# ML estimates for possibly hypothetical materials (not first-principles results)

1. gadolinium cobalt nickel oxide (Gd₆Co₄Ni₆O₂₁) in C2: ML-HSE06 estimated bandgap 2.53 eV
2. calcium copper sulfide (CaCu₂S₂) in P3̄m1: ML-r2SCAN electron band mass 0.244 mₑ
3. chromium iridium telluride (CrIrTe) in Amm2, (1 0 0) facet: ML-r2SCAN work function Φ 4.37 eV
4. ZnCS₃ in R3̄c: ML-r2SCAN electron band mass 0.84 mₑ
5. W₃Pb/a-ZrO₂ interface: ML-r2SCAN (remark: a learned potential made the glass; this method failed a lab check) effective gate work function φ_m,eff 4.31 eV
6. MgTe₀.₇₅Se₀.₂₅/Hg₀.₁₈₇₅Zn₀.₀₆₂₅Cd₀.₃₁₂₅Mg₀.₄₃₇₅S₀.₇₅Se₀.₂₅ on a (001) InP substrate: ML-HSE06 + SOC (remark: this method failed a lab check) conduction band offset E_c(Hg₀.₁₈₇₅Zn₀.₀₆₂₅Cd₀.₃₁₂₅Mg₀.₄₃₇₅S₀.₇₅Se₀.₂₅) − E_c(MgSe₀.₂₅Te₀.₇₅) -1.12 eV
7. chromium niobium sulfide (Cr₃NbS₈) in R3̄m: ML-r2SCAN orientation-averaged linear expansion coefficient α(300 K) 12.2 ppm/K
8. mercury molybdenum tungsten oxide (HgMoWO₆) in P2₁2₁2, (0 0 1) facet, from the bulk band edges: ML-HSE06 E_vac − E_VBM 7.65 eV